Machine-learning estimates, not calculations

estimated HSE06 predicts that the Y_Hf-Hf_i complex in baddeleyite-type HfO2 (remark: shallow levels aren't counted) has an energy of the +1/0 transition below the conduction band bottom of 0.98 eV.

ML-HSE06 gives Mo on Ga's site next to N on O's site in β-Ga2O3 (remark: shallow levels aren't counted) a ε(0/-1) measured down from the conduction band edge of 0.28 eV.

estimated HSE06 predicts that Ba substituting for Al paired with Ge in place of one Al atom in α-Al2O3 (remark: shallow levels aren't counted) has a transition level below conduction band (+2/+1) of 7.26 eV.

estimated HSE06 gives one Mg atom in place of a host Y atom as a nearest neighbour of the N_O substitutional defect in bixbyite Y2O3 (remark: shallow levels aren't counted) a +2/+1 level below the conduction band minimum of 3.76 eV.